Surrogate-model predictions

Compound, Method, Ideal work of separation [J m-2]
film of TaN(10-10) [P-6m2] on WB(001), estimated r2SCAN+rVV10, 1.56
I4/m Ba2CaWO6(110) on Fm-3m MgO(100), estimated r2SCAN+rVV10, 1.75
film of MgAu(110) on VP(10-10), estimated r2SCAN+rVV10, 1.66
film of PbS(100) on OsP₂(101), estimated r2SCAN+rVV10, 1.32